amorphous Hf$_{26.5}$Ti$_{10.3}$O$_{42.3}$N$_{20.9}$; ML-r²SCAN+rVV10 (remark: a learned potential made the glass); ΔE$_{form}$: -2.95 eV atom⁻¹
amorphous TaSiB (atomic ratio Ta:Si:B = 62:16:22); ML-DFT-r2SCAN (remark: a learned potential made the glass); ΔE$_{form}$: -0.28 eV atom⁻¹
amorphous TaSiOH (atomic ratio Ta:Si:O:H = 12:57:8:23, 2.040 g/cc); ML-r²SCAN+rVV10 (remark: a learned potential made the glass); ΔE$_{form}$: -0.24 eV atom⁻¹
amorphous Hf35Ta34Al31 oxide; ML-r²SCAN+rVV10 (remark: a learned potential made the glass); ΔE$_{form}$: -3.32 eV atom⁻¹
amorphous SnSiSbTe (atomic ratio Sn:Si:Sb:Te = 5:53:7:35); ML-r²SCAN+rVV10 (remark: a learned potential made the glass); ΔE$_{form}$: 0.09 eV atom⁻¹
amorphous P$_{32.2}$O$_{42.7}$N$_{25.1}$; ML-r²SCAN+rVV10 (remark: a learned potential made the glass); ΔE$_{form}$: -1.71 eV atom⁻¹
amorphous Zr$_{23.6}$La$_{7.4}$Sc$_{4.2}$O$_{64.7}$; ML-r²SCAN+rVV10 (remark: a learned potential made the glass); ΔE$_{form}$: -3.73 eV atom⁻¹
amorphous Zn69W17Ge8Ag6 oxide; ML-r²SCAN+rVV10 (remark: a learned potential made the glass); ΔE$_{form}$: -1.74 eV atom⁻¹
amorphous CoFeB (atomic ratio Co:Fe:B = 48:22:30); ML-DFT-r2SCAN (remark: a learned potential made the glass); ΔE$_{form}$: -0.03 eV atom⁻¹
amorphous FeZrSiP (atomic ratio Fe:Zr:Si:P = 62:4:30:4); ML-DFT-r2SCAN (remark: a learned potential made the glass); ΔE$_{form}$: -0.16 eV atom⁻¹
amorphous Zr$_{18.4}$Si$_{7.1}$P$_{6.8}$O$_{67.8}$; ML-r²SCAN+rVV10 (remark: a learned potential made the glass); ΔE$_{form}$: -3.23 eV atom⁻¹
amorphous GeBS (atomic ratio Ge:B:S = 39:24:37); ML-r²SCAN+rVV10 (remark: a learned potential made the glass); ΔE$_{form}$: -0.17 eV atom⁻¹